Surrogate-model predictions for real and hypothetical materials (not first-principles results).

ML-r²SCAN run on GdNb₆In₂Fe (Pmm2) finished: ε2 at 1 eV excluding the intraband (Drude) term = 47
ML-r²SCAN run on Ta₁₄VPb (Cmmm) finished: ε2 at 1 eV excluding the intraband (Drude) term = 43
ML-r²SCAN run on Sr₂Cu₄Ga₃P (P-4m2) finished: ε2 at 1 eV excluding the intraband (Drude) term = 35
ML-r²SCAN run on LaTaB₄ (P6/mmm) finished: ε2 at 1 eV excluding the intraband (Drude) term = 35